Surrogate-model predictions

IrO<sub>2</sub>(110) grown on Mo<sub>3</sub>Ge(100)
functional: surrogate r2SCAN+rVV10
ideal work of separation (W<sub>sep</sub>): 3.63 J m-2

BaSrTi<sub>2</sub>O<sub>6</sub>(110) [perovskite (100)] grown on BaSnO<sub>3</sub>(100)
functional: surrogate r2SCAN+rVV10
ideal work of separation (W<sub>sep</sub>): 2.88 J m-2

InSb(110) grown on rhombohedral LaAlO<sub>3</sub>(11-20)
functional: surrogate r2SCAN+rVV10
ideal work of separation (W<sub>sep</sub>): 0.65 J m-2

ZrTe(11-20) grown on Tb<sub>2</sub>O<sub>2</sub>Te(101)
functional: surrogate r2SCAN+rVV10
remark: this method failed a lab check: work of separation
ideal work of separation (W<sub>sep</sub>): 1.4 J m-2